Estimated by a model fitted to DFT

Formula; Method; Remark; Interfacial work of separation [J/m²]
CsAgO(101) covered by RuP2(010); estimated r²SCAN+rVV10; -; 0.5
Ag3AsS3(11-20) covered by TiN(100); estimated r²SCAN+rVV10; this method failed a lab check: work of separation; 0.9
Ni2Si(001) covered by V2C(110); estimated r²SCAN+rVV10; -; 5.4
Ta2GaC(0001) covered by bcc W(100); estimated r²SCAN+rVV10; -; 5.6
ZnSiO3(110) covered by Pt2Ge3(100); estimated r²SCAN+rVV10; this method failed a lab check: work of separation; 1.2
Bi2GeTe4(0001) covered by Tb2O2Te(103); estimated r²SCAN+rVV10; -; 0.4
NiO(100) covered by ZrGe(001); estimated r²SCAN+rVV10; this method failed a lab check: work of separation; 1.2
I4/mmm Sr4P2O(110) on Pna21 MgGeN2(100); estimated r²SCAN+rVV10; -; 0.9
B6As(10-11) covered by TmAu(110); estimated r²SCAN+rVV10; this method failed a lab check: work of separation; 2.8
CuBSe2(101) covered by NbIr(101); estimated r²SCAN+rVV10; this method failed a lab check: work of separation; 2.3
CdSiAs2(110) covered by In(110); estimated r²SCAN+rVV10; this method failed a lab check: work of separation; 0.9
Co2FeSi(111) covered by Ni3Ge(111); estimated r²SCAN+rVV10; -; 4.1
Ir(111) covered by NdGa2(10-11); estimated r²SCAN+rVV10; -; 4
Sn(100)–corundum-structured Ga2O3(0001) interface; estimated r²SCAN+rVV10; this method failed a lab check: a work of adhesion's change between two substrates; 0.8
Sr(001) on Ta2C(01−11) (anti-CdI2 structure); estimated r²SCAN+rVV10; this method has passed no lab check, and failed one on pairs that react; 1.6
YSi(111) covered by Ag(100); estimated r²SCAN+rVV10; -; 1.9